Estimates for ideal, clean interfaces

## P63/mmc Ho(0001) on Fm-3m NdTe(100)
surrogate r2SCAN+rVV10 results
work of separation: 1.68 J/m²

## P-4m2 InGaAs2(100) [zincblende (110)] on Fm-3m SrCl2(111)
surrogate r2SCAN+rVV10 results
work of separation: 0.33 J/m²

## Ag2F(01-11) (P-3m1) on a TaN(10-10) (P-6m2) substrate
surrogate r2SCAN+rVV10 results
work of separation: 1.39 J/m²

## Fd-3m ZrMo2(110) on Pm-3n Nb3Sn(110)
surrogate r2SCAN+rVV10 results
work of separation: 6.23 J/m²

## TaGe2(0001) (P6222) on a ScPd3(111) (Pm-3m) substrate
surrogate r2SCAN+rVV10 results
work of separation: 3.49 J/m²

## PtSi(011) (Pnma) on a RbSmS2(11-20) (R-3m) substrate
surrogate r2SCAN+rVV10 results
remark: this method failed a lab check: work of separation
work of separation: 1.11 J/m²

## Pnma SrRuO3(010) on Fd-3m ZnAl2O4(110)
surrogate r2SCAN+rVV10 results
remark: this method failed a lab check: work of separation
work of separation: 1.58 J/m²

## PtTe2(0001) (P-3m1) on a LaRh2(111) (Fd-3m) substrate
surrogate r2SCAN+rVV10 results
work of separation: 1.78 J/m²

## Li(110) on Mo2C(110)
surrogate r2SCAN+rVV10 results
remark: this method has passed no lab check, and failed one on pairs that react
work of separation: 2.45 J/m²

## Pbcn W2C(010) on Pm-3m NdCd(110)
surrogate r2SCAN+rVV10 results
work of separation: 3.52 J/m²

## ZrB2(10-11) (P6/mmm) on an AuSn4(001) (Ccce) substrate
surrogate r2SCAN+rVV10 results
work of separation: 1.64 J/m²

## Tc(10-11) (P63/mmc) on an Y4C5(010) (Pbam) substrate
surrogate r2SCAN+rVV10 results
work of separation: 4.08 J/m²